## La3IrO7 [Cmcm], La migration by the vacancy mechanism, charge: 3, path: the easiest
ML-HSE06 on a learned potential's paths results
activation energy for migration: 1.29 eV

## CaMg$_2$P$_2$ [#139], diffusion of interstitial Ca, path: the easiest
ML-r²SCAN on a learned potential's paths results
activation energy for migration: 0.63 eV

## AcAlNpO$_6$ [#149], Np vacancy (V$_{\mathrm{Np}}$) diffusion, ion charge: 2, path: the easiest
ML-HSE06 on a learned potential's paths results
activation energy for migration: 2.98 eV

## Y2Mn2O7 [Fd-3m], O migration by the interstitial mechanism, path: the easiest
ML-r²SCAN+U on a learned potential's paths results
activation energy for migration: 1.16 eV

## Co$_4$Ru$_2$Ga$_5$ [#139], diffusion of interstitial Ga, path: the easiest
ML-r²SCAN on a learned potential's paths results
activation energy for migration: 0.64 eV

## MgIrO3 [Cmcm], Mg migration by the vacancy mechanism, path: the easiest
ML-r²SCAN on a learned potential's paths results
activation energy for migration: 1.06 eV

## ZnScO$_2$ [#166], Zn vacancy (V$_{\mathrm{Zn}}$) diffusion, ion charge: 1, path: the easiest
ML-HSE06 on a learned potential's paths results
activation energy for migration: 0.58 eV

## Ti3Cu3O [Fd-3m], Cu migration by the vacancy mechanism, path: the easiest
ML-r²SCAN on a learned potential's paths results
activation energy for migration: 0.59 eV

## YCrTeO6 [P-31c], Y migration by the vacancy mechanism, charge: 3, path: the easiest
ML-HSE06 on a learned potential's paths results
activation energy for migration: 3.58 eV

## Ca$_4$GeO$_6$ [#167], Ca vacancy (V$_{\mathrm{Ca}}$) diffusion, ion charge: 2, path: the easiest
ML-HSE06 on a learned potential's paths results
activation energy for migration: 1.11 eV

## Y$_2$Sc$_6$Zr [#191], Sc vacancy (V$_{\mathrm{Sc}}$) diffusion, path: the easiest
ML-r²SCAN on a learned potential's paths results
activation energy for migration: 0.61 eV

## Si$_3$Gd$_3$Se [#227], Gd vacancy (V$_{\mathrm{Gd}}$) diffusion, path: the easiest
ML-r²SCAN on a learned potential's paths results
activation energy for migration: 1.88 eV

## C4H10ONBr [P21/c], C migration by the vacancy mechanism, charge: 2, path: the easiest
ML-r²SCAN on a learned potential's paths results
activation energy for migration: 1.00 eV

## Mg3Cl4F2 [Pm], Mg migration by the interstitial mechanism, charge: 2, path: the easiest
ML-r²SCAN+U+rVV10 on a learned potential's paths results
activation energy for migration: 1.03 eV

## MoSi$_2$ [#139], Si vacancy (V$_{\mathrm{Si}}$) diffusion, path: the easiest
ML-r²SCAN on a learned potential's paths results
activation energy for migration: 0.62 eV

## AlInGa8Sb10 [C2, #5], gallium vacancy hopping, ion charge: 3, path: the easiest
ML-r²SCAN+rVV10 on a learned potential's paths results
activation energy for migration: 1.61 eV

## CeCoO$_4$ [#88], diffusion of interstitial O, path: the easiest
ML-r²SCAN on a learned potential's paths results
activation energy for migration: 1.00 eV

## Mn$_3$Ni$_{20}$P$_6$ [#225], Ni vacancy (V$_{\mathrm{Ni}}$) diffusion, path: the easiest
ML-r²SCAN on a learned potential's paths results
activation energy for migration: 1.06 eV

## KHfSe$_2$F [#11], K vacancy (V$_{\mathrm{K}}$) diffusion, ion charge: 1, path: the easiest
ML-r²SCAN+rVV10 on a learned potential's paths results
activation energy for migration: 0.70 eV

## La2Ti2CrSiO12 [C2/m, No. 12], lanthanum vacancy hopping, ion charge: 3, path: the easiest
ML-r²SCAN on a learned potential's paths results
activation energy for migration: 2.47 eV

## WV [#227], vanadium vacancy (v$_{\mathrm{V}}$) diffusion, path: the easiest
ML-r²SCAN on a learned potential's paths results
activation energy for migration: 1.01 eV

## Tb5O4(SO3)2F3 [C2/m], F migration by the interstitial mechanism, charge: -1, path: the easiest
ML-HSE06 on a learned potential's paths results
activation energy for migration: 0.47 eV

## BaBiBSe4 [C2/m], Ba migration by the vacancy mechanism, charge: 2, path: the easiest
ML-HSE06 on a learned potential's paths results
activation energy for migration: 0.85 eV

## EuIn$_2$Rh$_2$ [#194], Eu vacancy (V$_{\mathrm{Eu}}$) diffusion, path: the easiest
ML-r²SCAN+rVV10 on a learned potential's paths results
activation energy for migration: 2.05 eV

## SrSc2O4 [Pnma], Sr migration by the vacancy mechanism, charge: 2, path: the easiest
ML-HSE06 on a learned potential's paths results
activation energy for migration: 0.87 eV

## Nd$_6$Ge$_4$O$_{17}$ [#13], Nd vacancy (V$_{\mathrm{Nd}}$) diffusion, ion charge: 3, path: the easiest
ML-r²SCAN on a learned potential's paths results
activation energy for migration: 2.02 eV

## Rb$_2$CuAs [#63], diffusion of interstitial Cu, ion charge: 1, path: the easiest
ML-r²SCAN+rVV10 on a learned potential's paths results
activation energy for migration: 0.37 eV

## Sr$_2$Ta$_5$O$_9$ [#123], O vacancy (V$_{\mathrm{O}}$) diffusion, path: the easiest
ML-r²SCAN on a learned potential's paths results
activation energy for migration: 1.33 eV

## Y$_2$PtSn [#11], Pt vacancy (V$_{\mathrm{Pt}}$) diffusion, path: the easiest
ML-r²SCAN on a learned potential's paths results
activation energy for migration: 1.78 eV

## Ba$_2$SnSb$_2$ [#36], Sb vacancy (V$_{\mathrm{Sb}}$) diffusion, path: the easiest
ML-r²SCAN on a learned potential's paths results
activation energy for migration: 0.86 eV

## Y$_2$Si$_2$O$_7$ [#14], diffusion of interstitial Y, ion charge: 3, path: the easiest
ML-r²SCAN on a learned potential's paths results
activation energy for migration: 1.60 eV

## Ag$_3$InIr$_2$ [#123], In vacancy (V$_{\mathrm{In}}$) diffusion, path: the easiest
ML-r²SCAN on a learned potential's paths results
activation energy for migration: 0.97 eV